ML-r2SCAN+rVV10 with HSE06 band edges predicts that the orthorhombic Ag2GeS3 (010)/cubic SrTiO3 (100) heterojunction has a valence offset (film less substrate) of 1.81 eV. ML-r2SCAN meta-GGA gives the (010) facet of Sc3RuCl4 (space group #62) a surface energy of 0.04 J/m². ML-r2SCAN+U and PBEsol+U gives SrAl2ThO6 (space group #2) an electronic permittivity of 3.86. ML-r2SCAN+rVV10 predicts that a hexagonal MoSe2 (0001)/orthorhombic Co2Si (001) junction, lattice match 2 (remark: this method failed a lab check) has a work of separation of 0.97 J/m². ML-r2SCAN+rVV10 predicts that Ag3NbF8 (space group #21) has a predicted band gap of 1.64 eV. ML-r2SCAN with HSE06 band edges gives Zn_Ga in ordered Ga0.75Al0.25P (space group #215) (remark: further charges may be stable) a transition level above valence band (0/-1) of 0.06 eV. ML-r2SCAN meta-GGA predicts that neutral V_Sn in BaPt4Sn12 (space group #204) (Sn-rich) has a defect formation energy of 1.41 eV. ML-r2SCAN meta-GGA gives BaPt on amorphous HfO2 with 4.5 O/nm² between them (remark: a learned potential made the glass) a unrelaxed work of separation of 2.64 J/m². ML-r2SCAN+rVV10 predicts that SbO2 (space group #14) (remark: without LO-TO splitting) has a top optical phonon of 794 cm⁻¹. ML-r2SCAN with HSE06 band edges gives V_Ag in Ag2P4O11 (space group #12) (remark: further charges may be stable) a transition level above valence band (0/-1) of 1.56 eV. ML-r2SCAN meta-GGA gives Cu2AgAu9 (space group #123) a predicted band gap of 0.00 eV. ML-HSE06 hybrid DFT gives the (010) surface of Na3LaY2Br4O2 (space group Cc) (from the bulk band edges) an ionization potential of 3.11 eV. ML-r2SCAN meta-GGA gives HfSn(BO3)2 (space group #148) (remark: without LO-TO splitting) a top optical phonon of 1251 cm⁻¹. ML-r2SCAN meta-GGA gives Sr3W2O9 (space group #15) a hole mass of 3.7 m_e. ML-r2SCAN+rVV10 gives ZnWS4 (space group #23) a shear modulus of 11.4 GPa. ML-r2SCAN meta-GGA gives the (310) facet of HfZr3N (space group #8) a work function of 3.59 eV. ML-HSE06 hybrid DFT predicts that the (10-17) surface of CsNaHgS2 (space group R-3) (from the bulk band edges) has an ionization potential of 4.97 eV. ML-r2SCAN meta-GGA gives AgCuMgSiTe3Se (space group #7) a bulk modulus of 48.5 GPa. ML-r2SCAN+rVV10 predicts that 1L-MoS2 on a RuO2 (110) electrode has a unrelaxed work of separation of 0.41 J/m². an ML model of a dielectric-dependent hybrid with spin–orbit coupling gives Ba0.5Pb0.5TiO3/Ba0.5Sr0.5Hf0.75Ti0.25O3, pseudomorphic on KTaO3(001) (remark: this method failed a lab check) a hole barrier from the first layer into the second of 1.14 eV. ML-r2SCAN meta-GGA gives GdGeO4Cl (space group P-1) a predicted band gap of 3.37 eV. ML-DD-RSH-CAM gives Ge_Sc in GeSc2S4 (space group #160) (remark: further charges may be stable) a transition level above valence band (0/-1) of 0.74 eV. an ML model of a learned potential predicts that a-Y0.53Si0.27Sc0.2O1.13N0.34 has a density of 4.36 g/cm³. ML-r2SCAN meta-GGA gives NiZr deposited on a-HfSiO4 (remark: a learned potential made the glass) a unrelaxed work of separation of 2.26 J/m². ML-r2SCAN+rVV10 gives the (001) surface of K2MnO2F4 (space group C2/m) an ionization potential of 5.95 eV. ML-r2SCAN+rVV10 gives the (110) facet of MgCd4Zn3S8 (space group #81) a surface energy of 0.65 J/m². ML-r2SCAN meta-GGA predicts that HoPS (space group #62) (remark: 4f levels left out) has a predicted band gap of 0.33 eV. ML-r2SCAN meta-GGA predicts that the interface between Ni2In and AlGaN2 (0001) has an interface energy of 1.10 J/m². ML-r2SCAN meta-GGA predicts that K2Be3ZrAs4 (space group #21) has a mean electron mass of 0.64 electron masses. ML-r2SCAN+rVV10 predicts that a-As45Te32Si23 (remark: a learned potential made the glass) has a Young's modulus of 24.4 GPa. ML-r2SCANh gives Ba3In2MoO9 (space group #15) a static permittivity of 34.1. ML-r2SCAN meta-GGA gives CaCu2GeP (space group #107) a plasma frequency of 4.63 eV.